At the ML-r2SCAN+rVV10 level, a neutral sulfur vacancy in NdMgS2 (P21/c, no. 14) (μ_S at the S-rich limit) shows a defect formation energy of 4.7 eV. According to ML-r2SCAN+rVV10, BaMgSbF (P4/nmm) has an energy of formation of -2.2 eV per atom. At the ML-HSE06 + spin-orbit coupling level, the GaAs0.25Sb0.75/In0.75Al0.25As interface on InP(001) (remark: this method failed a lab check) shows a hole barrier from the first layer into the second of 0.7 eV. At the ML-r2SCAN level, the (03-1) surface of SrZnGa2S5 (P1) shows a surface energy of 0.5 J/m². According to ML-r2SCAN, Ho5P4S (I4/m, no. 87) has an energy of formation of -2.0 eV per atom. According to ML-r2SCAN, a PdCoO2/4H-SiC(0001) stack has an interface energy of -3.8 J/m². At the ML-r2SCAN+rVV10 with HSE06 band edges level, a Ti(0001)/Y3Al5O12(100) stack (remark: this method failed a lab check) shows an electron barrier of 1.3 eV. According to ML-r2SCAN, Sr3TeO6 (R-3) has a mean electron mass of 0.5 electron masses. According to ML-r2SCAN+rVV10, a (001) slab of CsKTiSe3 (C2/m, no. 12) has an ionization potential of 4.5 eV. According to ML-r2SCAN, a neutral molybdenum vacancy in La3Tl5Co6Mo3 (Immm, no. 71) (μ_Mo at the Mo-rich limit) has a defect formation energy of 0.9 eV. According to ML-r2SCAN+rVV10, Cs2CdP2S7 (C2/m, no. 12) has a hole mass of 2.2 m_e. At the ML-r2SCAN level, amorphous Ti50In50 oxide (remark: a learned potential made the glass) shows a static dielectric constant of 23.